Formula	Symmetry	Theory	Result
Ba₅OTe₄	#79	ML-r2SCAN	ε_elec from r2SCAN 5.3
SrZnBi4S8	P-1	ML-r2SCAN	ε_elec from r2SCAN 9
CuO₃Pd	#2	ML-HSE06	high-frequency dielectric constant 8
Ba₅Cr₅O₁₄	#12	ML-HSE06	high-frequency dielectric constant 4.6
At₃CoNa₇O₄Sr	#4	ML-r²SCANh	high-frequency dielectric constant 3.3
Ba4Nb2O9	P63/m	ML-r2SCAN	ε_elec from r2SCAN 3.8
ordered Sr₀.₅Ca₀.₅AgP	#164	ML-r²SCAN and r²SCAN+rVV10	high-frequency dielectric constant 12
BaO₉PtSeTi₂	#4	ML-HSE06	high-frequency dielectric constant 4.3
NRu	#19	ML-r²SCANh	high-frequency dielectric constant 26
CsY(ReO3)Cl2	P21/c	ML-r²SCAN and r²SCAN+rVV10	high-frequency dielectric constant 3.3
α-Eu₂Mo₃O₁₂	-	ML-HSE06	high-frequency dielectric constant 3.9
Cs7Eu2Pa7B14O45	C2	ML-HSE06	high-frequency dielectric constant 3.0
H₂K₃La₅O₁₀	#123	ML-r²SCANh	high-frequency dielectric constant 3.4
O₁₈SnSr₆Ta₄	#166	ML-HSE06	high-frequency dielectric constant 4.0
Nb₂O₆V₂Zr	#63	ML-r2SCAN	high-frequency dielectric constant 10
KSe₃	#1	ML-r2SCAN	ε_elec from r2SCAN 6.9
Cd₉Hf₅La₄O₂₅	#4	ML-HSE06	high-frequency dielectric constant 4.2
CaIn₂O₆Ti	#146	ML-r2SCAN	high-frequency dielectric constant 4.5
ordered K₀.₅Li₀.₅VMoO₆	#146	ML-r2SCAN	ε_elec from r2SCAN 4.7
BaSrMn2Bi2H2	P4/nmm	ML-r²SCAN+rVV10 and PBEsol+U	high-frequency dielectric constant 12
CaHf₂KO₁₃P₃	#55	ML-r2SCAN	ε_elec from r2SCAN 2.8
C₁₀H₈CdN₆S₂	#64	ML-r2SCAN	high-frequency dielectric constant 3.1
Br₆Ga₂Ge₂O₉Ta₃	#1	ML-HSE06	high-frequency dielectric constant 4.4
CaCuO₁₁PtV₃	#74	ML-HSE06	high-frequency dielectric constant 6.2